Properties predicted by machine learning for known or invented materials (not simulated directly):

orthorhombic Ba-Au-Bi compound Ba3Au4Bi4 [Immm] / ML-PBEsol+SOC / resistivity ρ at 300 K: 82 uOhm cm
orthorhombic holmium cobalt carbide (HoCoC2) [Amm2] / ML-GGA-PBEsol / resistivity ρ at 300 K: 56 uOhm cm
LiMgPa2TaC2O3 [R3m] / ML-GGA-PBEsol / resistivity ρ at 300 K: 59 uOhm cm
orthorhombic aluminum indium carbide (Al8InC4) [Immm] / ML-r²SCAN / resistivity ρ at 300 K: 21.3 uOhm cm
hexagonal Zr-Au-Cu-In compound Zr3AuCu2In3 [P-62m] / ML-PBEsol+SOC / resistivity ρ at 300 K: 73 uOhm cm
tetragonal neodymium cobalt tin germanide (NdCoSn2Ge4) [I4mm] / ML-r²SCAN / resistivity ρ at 300 K: 39.6 uOhm cm
orthorhombic titanium bismuth antimonide (Ti2BiSb) [Pbcm] / ML-r²SCAN / resistivity ρ at 300 K: 72 uOhm cm
Ag4Te5Se [Pmmn] / ML-r²SCAN / resistivity ρ at 300 K: 79 uOhm cm
hexagonal calcium zirconium boride (CaZrB4) [P6/mmm] / ML-GGA-PBEsol / resistivity ρ at 300 K: 11.3 uOhm cm
rhombohedral Sc2GeN [R-3m] / ML-GGA-PBEsol / resistivity ρ at 300 K: 21.5 uOhm cm
VSc2P2S [Immm] / ML-r²SCAN / resistivity ρ at 300 K: 42.8 uOhm cm
tetragonal vanadium nickel molybdenum hydride (V6Ni2Mo2H13) [I4/mmm] / ML-r²SCAN / resistivity ρ at 300 K: 32.7 uOhm cm
cubic radium telluride (Ra8Te) [P-43m] / ML-PBEsol+SOC / resistivity ρ at 300 K: 63 uOhm cm
cubic Co-Cu compound CoCu7 [Fm-3m] / ML-r²SCAN / resistivity ρ at 300 K: 4.7 uOhm cm
monoclinic Ti-Ga compound Ti3Ga7 [C2/m] / ML-r²SCAN / resistivity ρ at 300 K: 25.8 uOhm cm
Mn9Cu2Se9 [R-3c] / ML-r²SCAN / resistivity ρ at 300 K: 95 uOhm cm
orthorhombic rhodium phosphide (RhP) [Pnma] / ML-GGA-PBEsol / resistivity ρ at 300 K: 53 uOhm cm
CaCuSi [P-6m2] / ML-GGA-PBEsol / resistivity ρ at 300 K: 15.0 uOhm cm
tetragonal Mg-Cu-Ga compound Mg2CuGa4 [P4/mmm] / ML-PBEsol+SOC / resistivity ρ at 300 K: 9.9 uOhm cm
monoclinic calcium terbium bismuth arsenide (Ca2Tb3Bi3As3) [C2/c] / ML-r²SCAN / resistivity ρ at 300 K: 50 uOhm cm
orthorhombic Sc-Ni-Sn compound ScNiSn3 [Cmmm] / ML-r²SCAN / resistivity ρ at 300 K: 33.3 uOhm cm
rhombohedral Mo4P3Si [R3] / ML-r²SCAN / resistivity ρ at 300 K: 79 uOhm cm
orthorhombic scandium bismuth selenide (Sc4Bi3Se) [Cmmm] / ML-PBEsol+SOC / resistivity ρ at 300 K: 30.6 uOhm cm
La6Pu3Se2S4 [P-4m2] / ML-GGA-PBEsol / resistivity ρ at 300 K: 85 uOhm cm
tetragonal Ga-W compound Ga3W [P4/mmm] / ML-r²SCAN / resistivity ρ at 300 K: 24.2 uOhm cm
tetragonal Y-Sc-Pt compound Y3ScPt12 [P4/mmm] / ML-r²SCAN / resistivity ρ at 300 K: 17.0 uOhm cm
CdLaSn2 [Cmcm] / ML-PBEsol+SOC / resistivity ρ at 300 K: 45.6 uOhm cm
cubic praseodymium nickel carbide (PrNi3C) [Pm-3m] / ML-r²SCAN / resistivity ρ at 300 K: 51 uOhm cm
hexagonal titanium tungsten boride (TiWB4) [P6/mmm] / ML-r²SCAN / resistivity ρ at 300 K: 10.3 uOhm cm
Lu3CuTi2 [P21/m] / ML-r²SCAN / resistivity ρ at 300 K: 147 uOhm cm
PPtIn [P-62m] / ML-r²SCAN / resistivity ρ at 300 K: 43.8 uOhm cm
orthorhombic ScAlVNi2Ir4 [Pmc21] / ML-r²SCAN / resistivity ρ at 300 K: 37.2 uOhm cm